Properties predicted by machine learning for possibly hypothetical materials (not first-principles results):

ML-DFT (r2SCAN) run on MgMn3Rh4 in P2/m finished: ε″ (interband, 0.5 eV) = 77
ML-DFT (r2SCAN) run on Ca2Mg2Al3Ni in P2/m finished: ε″ (interband, 0.5 eV) = 75
ML-DFT (r2SCAN) run on Ni2Be5 in P6/mmm finished: ε″ (interband, 0.5 eV) = 51
ML-DFT (r2SCAN) run on LiCu24Ir7 in Pmmm finished: ε″ (interband, 0.5 eV) = 108
ML-DFT (r2SCAN) run on TiNbMg6 in P4/mmm finished: ε″ (interband, 0.5 eV) = 43.9
ML-DFT (r2SCAN) run on CaMgC in Cm finished: ε″ (interband, 0.5 eV) = 43.4
ML-DFT (r2SCAN) run on Sr3Fe9BiC2 in P-6m2 finished: ε″ (interband, 0.5 eV) = 44.5
ML-DFT (r2SCAN) run on LaScGa3 in Cmcm finished: ε″ (interband, 0.5 eV) = 33.0
ML-DFT (r2SCAN) run on Mn2Sn in P-3m1 finished: ε″ (interband, 0.5 eV) = 56
ML-DFT (r2SCAN) run on Sr2Pd2In3Sn in Cm finished: ε″ (interband, 0.5 eV) = 52
ML-DFT (r2SCAN) run on TeNiSn3 in Cmmm finished: ε″ (interband, 0.5 eV) = 32.6
ML-DFT (r2SCAN) run on Hf4PtTeSe2 in P2/m finished: ε″ (interband, 0.5 eV) = 42.4